A fitted model's guesses for possibly hypothetical materials.

ML-DFT-r2SCAN run on BaRhF5 (space group P212121) (remark: without LO-TO splitting) finished: highest phonon wavenumber at q = 0 (without LO–TO splitting) = 592 cm^-1
ML-DFT-r2SCAN run on cubic Fe2TiGe (space group Fm-3m) (remark: without LO-TO splitting) finished: highest phonon wavenumber at q = 0 (without LO–TO splitting) = 303 cm^-1
ML-DFT-r2SCAN run on hexagonal LuSc3GaFeAgTe9 (space group P63) (remark: without LO-TO splitting) finished: highest phonon wavenumber at q = 0 (without LO–TO splitting) = 236 cm^-1
ML-DFT-r2SCAN run on AgC3N4H2 (space group Pna21) (remark: without LO-TO splitting) finished: highest phonon wavenumber at q = 0 (without LO–TO splitting) = 3264 cm^-1
ML-DFT-r2SCAN run on monoclinic KCr5Co2Ge2S10 (space group P21/c) (remark: without LO-TO splitting) finished: highest phonon wavenumber at q = 0 (without LO–TO splitting) = 385 cm^-1
ML-r²SCAN+U run on rhombohedral Mg5Ca3O8 (space group R-3m) (remark: without LO-TO splitting) finished: highest phonon wavenumber at q = 0 (without LO–TO splitting) = 599 cm^-1
ML-DFT-r2SCAN run on monoclinic SrCaMg8O10 (space group Pc) (remark: without LO-TO splitting) finished: highest phonon wavenumber at q = 0 (without LO–TO splitting) = 679 cm^-1
ML-r²SCAN+rVV10 run on tetragonal Sr3TeSe2 (space group P4/nmm) (remark: without LO-TO splitting) finished: highest phonon wavenumber at q = 0 (without LO–TO splitting) = 170 cm^-1
ML-r²SCAN+rVV10 run on HgInSeBr (space group P3m1) (remark: without LO-TO splitting) finished: highest phonon wavenumber at q = 0 (without LO–TO splitting) = 210 cm^-1
ML-DFT-r2SCAN run on B2O2S (space group Cm) (remark: without LO-TO splitting) finished: highest phonon wavenumber at q = 0 (without LO–TO splitting) = 1542 cm^-1
ML-PBE0 run on rhombohedral Ba3Rh4O9 (space group R-3m) (remark: without LO-TO splitting) finished: highest phonon wavenumber at q = 0 (without LO–TO splitting) = 643 cm^-1
ML-DFT-r2SCAN run on cubic TiGa2O4 (space group Fd-3m) (remark: without LO-TO splitting) finished: highest phonon wavenumber at q = 0 (without LO–TO splitting) = 697 cm^-1